Surrogate-model predictions for materials that may not exist

trigonal Zn20NbZr15Hf3 [P3m1] | ML-r2SCAN meta-GGA | real part of the dielectric function at 633 nm: 1.6
tetragonal Al5IrHf [P4/mmm] | ML-r2SCAN meta-GGA | real part of the dielectric function at 633 nm: 0.2
Co4Al [I4/m] | ML-r2SCAN meta-GGA | real part of the dielectric function at 633 nm: -8.6
Zr4InGeC2 [P-6m2] | ML-r2SCAN meta-GGA | real part of the dielectric function at 633 nm: 1.5
tetragonal W4IrCo16Mn3 [P4/nmm] | ML-r2SCAN meta-GGA | real part of the dielectric function at 633 nm: 1.5
tetragonal Al3SnCd4Y2 [P-4m2] | ML-r2SCAN meta-GGA | real part of the dielectric function at 633 nm: -0.1
CaMn2Be2Al2Co3Cu4 [I-4m2] | ML-r2SCAN meta-GGA | real part of the dielectric function at 633 nm: -3.6
cubic Pd3GaS4 [Pm-3n] | ML-r2SCAN meta-GGA | real part of the dielectric function at 633 nm: 8.5
La3Y2Mg4 [C2/m] | ML-r²SCAN+rVV10 | real part of the dielectric function at 633 nm: -8.7
monoclinic Mg4IrSe2Pb [P2/m] | ML-r²SCAN+rVV10 | real part of the dielectric function at 633 nm: 6.1
hexagonal Y7Ag14GeW [P6/mmm] | ML-r2SCAN meta-GGA | real part of the dielectric function at 633 nm: -8.6
Ni8AlP2 [P-1] | ML-r2SCAN meta-GGA | real part of the dielectric function at 633 nm: -4.1
cubic WTi20Sc6C26 [Fm-3m] | ML-r2SCAN meta-GGA | real part of the dielectric function at 633 nm: 4.9
YZrC4 [P6/mmm] | ML-r2SCAN meta-GGA | real part of the dielectric function at 633 nm: -6.5
tetragonal In5Ga3 [P4/mmm] | ML-r2SCAN meta-GGA | real part of the dielectric function at 633 nm: -47.5
rhombohedral Ti2CBi [R-3m] | ML-r2SCAN meta-GGA | real part of the dielectric function at 633 nm: -1.9
trigonal SnGeO [P3m1] | ML-r2SCAN meta-GGA | real part of the dielectric function at 633 nm: 0.3
Ba3Sc7Al2 [R-3m] | ML-r2SCAN meta-GGA | real part of the dielectric function at 633 nm: -2.0
Ca2ScAu3 [Cmmm] | ML-r2SCAN meta-GGA | real part of the dielectric function at 633 nm: -5.3
orthorhombic Sc2Zr2TeS [Imm2] | ML-r2SCAN meta-GGA | real part of the dielectric function at 633 nm: 2.4
Sr2AgIn2 [C2/m] | ML-r2SCAN meta-GGA | real part of the dielectric function at 633 nm: -5.8
Rh5AgSr4 [P4/mmm] | ML-r2SCAN meta-GGA | real part of the dielectric function at 633 nm: -3.2
hexagonal HgZn3 [P6_3/mmc] | ML-r2SCAN meta-GGA | real part of the dielectric function at 633 nm: -21.0
tetragonal CuMg2La [P4/mmm] | ML-r2SCAN meta-GGA | real part of the dielectric function at 633 nm: -12.6